Machine-learning estimates, not calculations

Q: What does surrogate r²SCAN+rVV10 give for Immm Na2PtO2(011) on Immm CsS(101)?
A: The interfacial work of separation is 0.58 J/m².

Q: What does surrogate r²SCAN+rVV10 give for a film of P-3m1 Sb<sub>2</sub>Te(0001) on I4/mcm TlInTe<sub>2</sub>(100) (remark: this method failed a lab check: work of separation)?
A: The interfacial work of separation is 0.27 J/m².

Q: What does surrogate r²SCAN+rVV10 give for Fm-3m Cu(100) on Pnma NiGe(101)?
A: The interfacial work of separation is 3 J/m².

Task: estimate the surrogate r²SCAN+rVV10 result for a film of Pnma PtSi(100) on Pnma LaYO<sub>3</sub>(110) (remark: this method failed a lab check: work of separation).
Answer: interfacial work of separation 2.17 J/m²